Output of a DFT surrogate for materials that may not exist.

According to ML-HSE06, I2MnSb2 (#166) has an estimated band-gap energy of 1.3 eV.

According to ML-HSE06, CaN3TiY (#155) has an estimated band-gap energy of 1.7 eV.